Surrogate-model predictions for known or invented materials

## melt-quenched amorphous 31.9Y2O3-58.2ZrO2-9.9Al2O3 (mol%)
ML-r2SCAN with HSE06's shift results
remark: a learned potential made the glass; this method failed a lab check
predicted Tauc gap: 5.32 eV

## melt-quenched amorphous Sb5Te95
ML-r2SCAN with HSE06's shift results
remark: a learned potential made the glass; this method failed a lab check
predicted Tauc gap: 0.45 eV